Machine-learning estimates, not calculations

Fd-3m ZnGa2O4(110) on Pnma SrSnO3(001) by ML-r²SCAN+rVV10 => interfacial work of separation 2.72 J/m²
Co(0001) [P63/mmc]/Ca3SiO(110) [Pnma] by ML-r²SCAN+rVV10 (remark: this method failed a lab check: work of separation) => interfacial work of separation 1.94 J/m²
KZnF3(100) [Pm-3m]/ZnO(10-10) [P63mc] by ML-r²SCAN+rVV10 => interfacial work of separation 1.13 J/m²
I41md TaP(103) on Fm-3m Rb2S(110) by ML-r²SCAN+rVV10 (remark: this method failed a lab check: work of separation) => interfacial work of separation 0.74 J/m²
P-31m Ta2N(0001) on P-3m1 SrZn2P2(0001) by ML-r²SCAN+rVV10 (remark: this method failed a lab check: work of separation) => interfacial work of separation 2.67 J/m²
R32 Ni3S2(01-12) on Pm-3m HfIr3(110) by ML-r²SCAN+rVV10 => interfacial work of separation 4.56 J/m²
MoSi2(001) [I4/mmm]/HfB2(0001) [P6/mmm] by ML-r²SCAN+rVV10 => interfacial work of separation 4.95 J/m²
AuSn(0001) [P63/mmc]/HoHg(100) [Pm-3m] by ML-r²SCAN+rVV10 => interfacial work of separation 3.17 J/m²
CuAl(001) [C2/m]/Co2MnGe(100) [Fm-3m] by ML-r²SCAN+rVV10 => interfacial work of separation 4.45 J/m²
Nb4AlC3(0001) [P63/mmc]/YSi2(001) [I41/amd] by ML-r²SCAN+rVV10 => interfacial work of separation 4.04 J/m²
Nb5B6(010) [Cmmm]/SrGa4(101) [I4/mmm] by ML-r²SCAN+rVV10 => interfacial work of separation 3.35 J/m²
Ag2F(01-11) [P-3m1]/PbSe(110) [Fm-3m] by ML-r²SCAN+rVV10 (remark: this method failed a lab check: work of separation) => interfacial work of separation 0.99 J/m²